The numbers that follow are not calculations or measurements: all are machine-learned estimates of what the specified method would give. Some random noise has been added.

Result for Nb occupying one Si site in the first coordination shell of one Te atom in place of a host O atom in zircon, ZrSiO4, ML-HSE06 level, pair binding energy (neutral charge states, negative if unbound): 0.00 eV.
Here the bulk-to-interface segregation energy for the Y2Au/Si(001) interface with a single Ga atom replacing Si (remark: an idealized interface) is given by ML-r2SCAN as -0.9 eV.
If ML-HSE06 is used for an interstitial C atom held at a vacancy whose nearest neighbours include one Se in Ge, the resulting capture energy (drop in energy on adding one neutral interstitial to the neutral cluster) is 3.3 eV.
With the ML-r2SCAN functional, the interface segregation energy (lowest-energy interface site minus semiconductor bulk site) for the amorphous Zr0.9Y0.1O1.95/Si(001) heterointerface hosting one H atom in an interstitial position (remark: an idealized interface; a learned potential made the glass) works out to -0.7 eV.
The ML-r2SCAN number for the interfacial segregation energy of substitutional Se on the Si site at the ZrB12 (relaxed from COD 8100741)/Si(110) interface (remark: an idealized interface) is about -1.33 eV.
Within the ML-HSE06 approximation, the incremental binding energy (separate cluster and interstitial minus the combined complex, all neutral) for interstitial Zn trapped by a vacant site bordered by three C in substitutional positions in germanium takes the value 4.86 eV.
ML-r2SCAN segregation energy per atom (most stable interface position minus a position inside the semiconductor) for the Al interstitial at the boundary between Ge(001) and a film of Pt (remark: an idealized interface): -3.0 eV.
For germanium containing the Ti_i defect attached to a dopant-vacancy complex of composition BeV (remark: all defects neutral), the interstitial-to-cluster binding energy expected from ML-HSE06 is 3.2 eV.
In the case of Cu3Au(111)/IrO2(101) (rutile structure) with 8.2 H atoms per square nanometre between film and substrate (remark: not checked against measurements), the relaxed film-substrate work of separation from ML-r2SCAN is 1.27 J/m2.
Note that the ML-HSE06 neutral-pair binding energy for a complex of the Zn interstitial and the Cu_i defect at nearest-neighbour separation in α-quartz SiO2 is 0.4 eV.
